rhombohedral Bi₂SnS₄ (R3̄m), (101̄4) surface
functional: ML-r2SCAN+rVV10
predicted E_g(surface): 0.77 eV

tetragonal In₄AgSnPd₁₈ (P4/mmm)
functional: ML-r2SCAN
interband part of Im ε(ω) at a photon energy of 1.5 eV: 29.5

trigonal In₃SeBr₇ (P3m1)
functional: ML-r2SCAN+rVV10
in-plane electron effective mass m*_ab: 0.34 m_0

monoclinic La₁₂Sb₈Se₄S₃N₁₀ (C2/m)
functional: ML-r2SCAN+rVV10
second-order elastic constant C44: 26.5 GPa